Estimated by a model fitted to DFT

Q: What does ML-estimated r2SCAN+rVV10 give for silver subfluoride (10-10) grown on silver(111)?
A: The work of separation (WoS) is 1.47 J/m².

Q: What does ML-estimated r2SCAN+rVV10 give for lithium(100) grown on copper(110)?
A: The work of separation (WoS) is 2.19 J/m².